Estimates, from a fitted model

For each compound: ML-estimated Debye temperature [K]; ML-estimated fusion temperature [K]; ML-estimated thermal conductivity [W/(m K)]
Sr0.5Ba1.5YCu3O6.85: 410 1633 5.6
Pd<sub>0.99</sub>Te<sub>0.2945</sub>Gd<sub>0.0155</sub>Bi<sub>0.7</sub>: 160 1012 12
TaNbVCoMo: 340 1828 20
W<sub>4</sub>Pb: 270 2351 21
Nb<sub>20.4</sub>Si<sub>0.75</sub>Ge<sub>3.15</sub>Ru<sub>5.7</sub>: 400 2209 12
BaIn<sub>9</sub>Co<sub>2</sub>: 210 920 27
PrGaC<sub>2</sub>: 390 1821 10
V<sub>0.07</sub>Nb<sub>0.93</sub>: 270 2393 31
cubic Sr<sub>0.57</sub>K<sub>0.43</sub>TaO<sub>3</sub> (Pm-3m, No. 221): 470 2181 26
Pd<sub>0.17</sub>Ir<sub>0.83</sub>: 380 2296 110
FeBrO: 230 1016 6.9
Cs<sub>4</sub>Br<sub>7</sub>: 100 666 0.52
SbPbS<sub>2</sub>: 180 948 1.1